Neural-network predictions for possibly hypothetical materials:

| Formula | Space group | Theory | Interband imaginary permittivity ε″ at 1.5 eV |
|---|---|---|---|
| Zr2Al9Zn4Ni3Ag2 | P3m1 | ML-r²SCAN | 23 |
| Sr2Ta7MnSn2Ge3Ir4 | Cm | ML-r²SCAN | 17 |